ML-r2SCAN+rVV10 gives a-Ge0.38Ta0.29Zr0.23Hf0.1O2.145 (remark: a learned potential made the glass) a mass density (ρ) of 5.9 g/cm³.